Output of a DFT surrogate for materials that may not exist (not calculations)

Ni3Ge2Pd2 (P-31m, #162) / ML-DFT (r2SCAN) / free-carrier plasma frequency 4.62 eV
Ca2YCu3O7 (Pmmm, #47) / ML-DFT (r2SCAN) / free-carrier plasma frequency 2.46 eV